Surrogate-model predictions

Q: What does surrogate r²SCAN+rVV10 give for TiSi(110) on top of Ba3SiO5(112) (remark: this method failed a lab check: work of separation)?
A: The work of separation W_sep is 1.16 J/m^2.

Task: estimate the surrogate r²SCAN+rVV10 result for PrSF(001) on top of CeO2(110).
Answer: work of separation W_sep 0.96 J/m^2

Q: What does surrogate r²SCAN+rVV10 give for Fe3Si(110) on top of PtF4(100) (remark: this method failed a lab check: work of separation)?
A: The work of separation W_sep is 3.34 J/m^2.

Q: What does surrogate r²SCAN+rVV10 give for Fm-3m TiN(100) on P63/mmc WB2(0001)?
A: The work of separation W_sep is 3.03 J/m^2.